thallium tin yttrium chloride (TlSnYCl6) [P-31c] / ML-r²SCAN+rVV10 / SOC-corrected cohesive energy: 3.71 eV/atom
cesium rubidium lead chloride (CsRb2PbCl5) [Immm] / ML-r²SCAN+rVV10 / SOC-corrected cohesive energy: 3.13 eV/atom
intermetallic CaGaSr [P4/nmm] / ML-DFT (r2SCAN) / SOC-corrected cohesive energy: 2.55 eV/atom
intermetallic GaIrPt6 [P4/mmm] / ML-DFT (r2SCAN) / SOC-corrected cohesive energy: 5.16 eV/atom
intermetallic YPtZn11 [C2/m] / ML-DFT (r2SCAN) / SOC-corrected cohesive energy: 2.25 eV/atom
CdSb2 [Pnma] / ML-r²SCAN+rVV10 / SOC-corrected cohesive energy: 2.22 eV/atom
intermetallic AgAu3Ta2 [Cmmm] / ML-DFT (r2SCAN) / SOC-corrected cohesive energy: 4.82 eV/atom
NFe2Pt [P4/mmm] / ML-DFT (r2SCAN) / SOC-corrected cohesive energy: 4.94 eV/atom
C5H22B11NGe [P-1] / ML-r²SCAN+rVV10 / SOC-corrected cohesive energy: 4.33 eV/atom
barium yttrium zinc germanide (Ba2Y3ZnGe7) [C2/m] / ML-DFT (r2SCAN) / SOC-corrected cohesive energy: 4.15 eV/atom
C16H16N2OS [P-1] / ML-DFT (r2SCAN) / SOC-corrected cohesive energy: 4.89 eV/atom
tin bismuth palladium nitride (SnBiPdN) [P-3m1] / ML-DFT (r2SCAN) / SOC-corrected cohesive energy: 3.49 eV/atom
Ba2Mg3AuAl4 [P-6] / ML-DFT (r2SCAN) / SOC-corrected cohesive energy: 2.96 eV/atom
intermetallic SnRh5Ir6 [Immm] / ML-DFT (r2SCAN) / SOC-corrected cohesive energy: 5.66 eV/atom
barium tin oxide (BaSnO2) [P2_1/c] / ML-DFT (r2SCAN) / SOC-corrected cohesive energy: 4.86 eV/atom
Y4TiCu2Si6Pd3 [P-4m2] / ML-DFT (r2SCAN) / SOC-corrected cohesive energy: 5.11 eV/atom